Surrogate-model predictions

According to ML-predicted r2SCAN, diffusing B interstitials with charge +3 in Cu2O (cuprite) has an activation energy for migration of 0.89 eV. According to ML-estimated r2SCAN, Ti interstitial, q = +1 in ZrO2 (space group P42/nmc) (tetragonal) has a rate-limiting migration barrier of 1.89 eV. According to ML-predicted r2SCAN, Ga interstitial with charge +3 in ZrSiO4 (zircon-type) has an energy barrier for diffusion (excluding formation) of 0.33 eV. At the surrogate r2SCAN level, W migration by the interstitial mechanism in YF3 (space group Pnma) (orthorhombic, charge +4) shows a diffusion barrier of 2.16 eV. According to ML-r2SCAN, H_Ru with a neighbouring V_Ru in hcp Ru has an energy barrier for diffusion (excluding formation) of 1.16 eV. At the ML-estimated r2SCAN level, chromium migration by the vacancy mechanism in Co (space group P63/mmc) (hcp, on Co's site, paired with a vacancy of Co) shows a migration barrier of 0.77 eV. At the estimated HSE06 level, Se_int with charge -2 in TiO2 (rutile) shows an activation energy for migration of 1.44 eV. At the estimated r2SCAN level, Si in interstitial configuration in the 0 charge state in CdTe (zinc-blende) shows a migration barrier of 0.52 eV. At the surrogate r2SCAN level, W migration by the vacancy mechanism in Sc2O3 (space group Ia-3) (bixbyite, on Sc's site, paired with a vacancy of Sc, charge 0) shows a migration barrier of 3.4 eV. According to estimated HSE06, the Au interstitial in the -1 charge state in fluorite CaF2 has a diffusion barrier of 1.04 eV. At the surrogate r2SCAN level, Ta_Ga with a neighbouring V_Ga in the -1 charge state in Ga2O3 (β-phase) shows an energy barrier for diffusion (excluding formation) of 2.74 eV. At the ML-estimated r2SCAN level, interstitially diffusing P carrying total charge -1 in MoS2 (space group P63/mmc) (bulk 2H) shows a rate-limiting migration barrier of 0.98 eV. According to ML-HSE06, diffusing Ge interstitials, q = +2 in GaP (space group F-43m) (zinc-blende) has a migration barrier of 1.43 eV. At the estimated r2SCAN level, diffusion of C-site vanadium via C vacancies in rocksalt tantalum(IV) carbide (space group Fm-3m) shows a migration barrier of 3.86 eV. According to ML-r2SCAN, Sn_int(0) in YOF (rhombohedral) has an energy barrier for diffusion (excluding formation) of 1.43 eV. According to ML-estimated HSE06, Bi_i in the +5 charge state in wurtzite ZnO has a migration barrier of 1.88 eV. At the ML-predicted HSE06 level, vacancy-mediated Mg_C (V_C partner) with charge +2 in SiC (4H) shows a long-range migration barrier of 4.73 eV. At the estimated r2SCAN level, Sc migration by the interstitial mechanism in Si (space group Fd-3m) (diamond-cubic, charge +1) shows an energy barrier for diffusion (excluding formation) of 1.66 eV. According to estimated r2SCAN, interstitial S diffusion in SiGe (space group F-43m) (ordered zinc-blende, charge -2) has a migration enthalpy of 1.28 eV.